Estimates for ideal, clean interfaces

Immm V3B4(110) on Fm-3m PbTe(100) by ML-predicted r2SCAN+rVV10 (remark: this method failed a lab check: work of separation) => work of separation W_sep 1.44 J/m²
P-3m1 BaMg₂Sb₂(0001) with a Pm-3m Ni₃Si(110) overlayer by ML-predicted r2SCAN+rVV10 (remark: this method failed a lab check: work of separation) => work of separation W_sep 2.36 J/m²